Estimated by a model fitted to DFT

ML-predicted HSE06 gives P on Hf's site next to Ta on Hf's site in monoclinic HfO2 [P21/c] an association energy for neutral defects (positive means attraction) of 1.15 eV.
ML-HSE06 predicts that V_{Si}-mediated Mg_{Si} diffusion in hexagonal carborundum [P6₃mc] (4H, 2- charge state) has a migration barrier of 3.77 eV.